Estimates, from a fitted model

Columns: ML-estimated Debye temperature Θ_D [kelvin]; ML-estimated formation enthalpy [eV/atom]; ML-estimated atomic volume [Å³/atom]
P₂PdS₅ = 201 -0.33 22.1
Y₂CuSe₄ = 221 -1.6 24.6
Sr₂Zn₂Ni(SeO)₂ = 254 -1.7 17.65
HoRh₂P₂ = 352 -1.1 15.41
Ba(FeO3)4 = 336 -1.4 13.33
Cmcm SrBi₂ = 149 -0.67 33.5
Pmmn CrOI = 238 -1.5 20.4
GdP2Ru3 = 366 -0.9 15.29